ML-r²SCAN+rVV10 gives amorphous Si89B6Ti5 oxide (remark: a learned potential made the glass) a density of 2.2 g/cm³.